Estimated by a model fitted to DFT

P6/mmm ScB2 (0001)/P6_3/mmc Be (0001) interface
functional: estimated r²SCAN+rVV10
interfacial work of separation: 4.43 J m-2

P63/mmc PdTe(10-10) on P-3m1 Sb2Te(0001)
functional: estimated r²SCAN+rVV10
interfacial work of separation: 0.39 J m-2

Fm-3m SrCl2 (110)/Pm-3m RbGeI3 (110) interface
functional: estimated r²SCAN+rVV10
interfacial work of separation: 0.25 J m-2

C2/m CuAl (10-1)/Fm-3m ThO2 (111) interface
functional: estimated r²SCAN+rVV10
remark: this method failed a lab check: work of separation
interfacial work of separation: 1.13 J m-2

Fm-3m NdS(100) on Pnnm CrB4(101)
functional: estimated r²SCAN+rVV10
interfacial work of separation: 1.99 J m-2

F-43m ScPtSb (110)/P4/nmm NaMgAs (001) interface
functional: estimated r²SCAN+rVV10
interfacial work of separation: 0.68 J m-2

I4/mcm Hf2Ge (211)/C2/c CaGa4O7 (110) interface
functional: estimated r²SCAN+rVV10
remark: this method failed a lab check: work of separation
interfacial work of separation: 2.28 J m-2

Pm-3m TmIn3 (110)/Fd-3m MgAl2O4 (110) interface
functional: estimated r²SCAN+rVV10
remark: this method failed a lab check: work of separation
interfacial work of separation: 1.43 J m-2